A fitted model's guesses for known or invented materials

Zn0.5625Cd0.4375Se/Zn0.5625Cd0.4375Te, strained to In0.8125Al0.1875P (001) by ML-HSE06 with spin–orbit coupling (remark: this method failed a lab check) -> conduction band offset (Zn0.5625Cd0.4375Te relative to Zn0.5625Cd0.4375Se) 0.76 eV